Estimated by a model fitted to DFT

formula, functional, remark, result
W(100) (Im-3m)/Ti4O5(101) (I4/m) junction, ML-r2SCAN+rVV10, -, separation work 4.75 J/m^2
I4/mmm VNi3(101) on P63/mmc Ru(10-11), ML-r2SCAN+rVV10, -, separation work 5.85 J/m^2
Re(10-10) (P63/mmc)/SrAgP(10-14) (P63/mmc) junction, ML-r2SCAN+rVV10, this method failed a lab check: work of separation, separation work 2.36 J/m^2
GaF3(01-12) (R-3c)/PtO2(110) (Pnnm) junction, ML-r2SCAN+rVV10, -, separation work 0.8 J/m^2
YAlO3(001) (Pnma)/TlAlF4(001) (P4/mmm) junction, ML-r2SCAN+rVV10, -, separation work 0.42 J/m^2
InBi(001) (P4/nmm)/SrTe(100) (Fm-3m) junction, ML-r2SCAN+rVV10, this method failed a lab check: work of separation, separation work 0.4 J/m^2
Os(0001)/W5Si3(101) interface, ML-r2SCAN+rVV10, "this method has passed no lab check, and failed one on pairs that react", ideal work of separation (W_sep) 5.36 J/m^2
CsF(100) (Fm-3m)/FeSi(100) (P213) junction, ML-r2SCAN+rVV10, -, separation work 0.75 J/m^2
P-31m Ta2N(11-2-1) on P-3m1 SrMg2Bi2(0001), ML-r2SCAN+rVV10, this method failed a lab check: work of separation, separation work 1.53 J/m^2
Nb3B4(101) (Immm)/MnF2(100) (P42/mnm) junction, ML-r2SCAN+rVV10, this method failed a lab check: work of separation, separation work 1.67 J/m^2
PdCoO2(01-12) (R-3m)/TaSe3(001) (P21/m) junction, ML-r2SCAN+rVV10, -, separation work 0.63 J/m^2
ZnSiO3(110) (C2/c)/Si(110) (Fd-3m) junction, ML-r2SCAN+rVV10, -, separation work 1.54 J/m^2